Surrogate-model predictions

zinc-blende GaP (space group F-43m), nearest-neighbor pair of a Mn atom at an interstitial site and Mg at a Ga site by ML-HSE06 (remark: shallow levels aren't counted) → transition level above valence band (+1/0) 0.91 eV
bixbyite In2O3, substitutional Cd on the In site and Mg substituting for In on neighbouring sites by surrogate HSE06 (remark: shallow levels aren't counted) → location of ε(0/-1) above the valence band edge 1.42 eV
HfZrO4 (space group Pc), Zn substituting for Zr directly beside the Si-on-Hf substitution, an ordered alloy by ML-predicted HSE06 (remark: shallow levels aren't counted) → thermodynamic 0/-1 level above the valence band 1.27 eV
wurtzite ZnO (space group P63mc), nearest-neighbor pair of a S atom occupying an O site and a Ge_Zn substitution by surrogate HSE06 (remark: shallow levels aren't counted) → ε(+1/0) above the valence band maximum 2.37 eV
rock-salt MgO, nearest-neighbour pair of a vacant O site and Cu at an interstitial site by ML-predicted HSE06 (remark: shallow levels aren't counted) → +2/+1 level, VBM-referenced 2.62 eV
alpha-quartz SiO2 (space group P3221), first-neighbour pair formed by an extra K atom between lattice sites and Te at a site normally held by O by ML-estimated HSE06 (remark: shallow levels aren't counted) → +1/-1 thermodynamic level (from VBM) 6.06 eV
monoclinic HfO2 (space group P21/c), complex of a N atom occupying an O site and Sc substituting for Hf by ML-predicted HSE06 (remark: shallow levels aren't counted) → E(+5/+4) − E_VBM 0.36 eV
tetragonal SrTiO3 (space group I4/mcm), V_Sr defect paired with Ag substituting for Sr at nearest-neighbour distance by surrogate HSE06 (remark: shallow levels aren't counted) → +1/0 thermodynamic level (from VBM) 0.58 eV
zinc-blende InP, complex of Ba in place of one In atom and Na substituting for In by estimated HSE06 (remark: shallow levels aren't counted) → -1/-2 level, VBM-referenced 0.76 eV
zircon-type HfSiO4, Ag on Si's site next to La on Hf's site by ML-HSE06 (remark: shallow levels aren't counted) → transition level above valence band (-2/-3) 2.56 eV
zinc-blende ZnTe, Mg_Zn-Ti_Zn pair by surrogate HSE06 (remark: shallow levels aren't counted) → transition level for 0/-1 relative to the VBM 2.21 eV
β-Ga2O3, Mo on Ga's site next to interstitial Na by surrogate HSE06 (remark: shallow levels aren't counted) → transition level above valence band (+4/+3) 1.01 eV
2H-MoS2 (space group P63/mmc), nearest-neighbor pair of W on the Mo site and In substituting for Mo by ML-predicted HSE06 (remark: shallow levels aren't counted) → position of the -1/-2 level above the VBM 0.46 eV
zinc-blende SiGe (space group F-43m), Ca on Si's site next to vanadium (V, which isn't a vacancy) on Si's site, an ordered alloy by ML-estimated HSE06 (remark: shallow levels aren't counted) → transition level above valence band (-1/-2) 0.82 eV
hexagonal La2O3 (space group P-3m1), Hf on the La sublattice next to the Ti_La substitutional defect by surrogate HSE06 (remark: shallow levels aren't counted) → transition level above valence band (0/-1) 4.9 eV
rhombohedral LaAlO3, Mg on Al's site next to interstitial Li by ML-predicted HSE06 (remark: shallow levels aren't counted) → transition level above valence band (+2/+1) 0.11 eV
anatase TiO2 (space group I41/amd), Be_Ti substitution next to a La_Ti substitution by estimated HSE06 (remark: shallow levels aren't counted) → -1/-3 thermodynamic level (from VBM) 1.66 eV
BN (space group F-43m), magnesium atom occupying a boron site next to substitutional selenium on the nitrogen sublattice by ML-HSE06 (remark: shallow levels aren't counted) → transition level above valence band (+1/0) 0.67 eV
cubic Sc2O3 (space group Ia-3), Fe_Sc-Hf_Sc complex by ML-estimated HSE06 (remark: shallow levels aren't counted) → location of ε(-1/-2) above the valence band edge 5.33 eV
wurtzite GaN (space group P63mc), nearest-neighbor pair of an extra, interstitial chromium atom and fluorine in place of one nitrogen atom by ML-predicted HSE06 (remark: shallow levels aren't counted) → location of ε(+4/+3) above the valence band edge 0.77 eV
monoclinic ZrO2, La_Zr-V_Zr complex by estimated HSE06 (remark: shallow levels aren't counted) → transition level above valence band (-3/-5) 2.4 eV
α-Al2O3, complex of Hf in place of one Al atom and Lu replacing an Al atom by ML-HSE06 (remark: shallow levels aren't counted) → 0/-1 thermodynamic level (from VBM) 7.02 eV
4H-SiC, Pd on C's site next to a vacancy of Si by estimated HSE06 (remark: shallow levels aren't counted) → energy of the +2/+1 transition above the valence band top 0.62 eV
Cu2O (space group Pn-3m), nearest-neighbor pair of nitrogen at an oxygen site and substitutional fluorine on the oxygen sublattice by estimated HSE06 (remark: shallow levels aren't counted) → ε(0/-2) above the valence band maximum 1.42 eV
wurtzite BeO, nearest-neighbour pair of Ca substituting for Be and the Li interstitial by ML-estimated HSE06 (remark: shallow levels aren't counted) → E(+2/+1) − E_VBM 0.02 eV
2H-WS2 (space group P63/mmc), Na_W-Se_S complex by ML-HSE06 (remark: shallow levels aren't counted) → position of the -1/-2 level above the VBM 0.77 eV
wurtzite AlN (space group P63mc), Sc substituting for Al as a nearest neighbour of Y substituting for Al by ML-estimated HSE06 (remark: shallow levels aren't counted) → position of the 0/-1 level above the VBM 5.48 eV
rutile GeO2, Na at a site normally held by Ge next to the Sr_Ge substitutional defect by ML-estimated HSE06 (remark: shallow levels aren't counted) → transition level above valence band (0/-1) 0.94 eV
zircon, ZrSiO4, complex of chlorine at an oxygen site and magnesium substituting for silicon by ML-predicted HSE06 (remark: shallow levels aren't counted) → transition level above valence band (+2/+1) 0.6 eV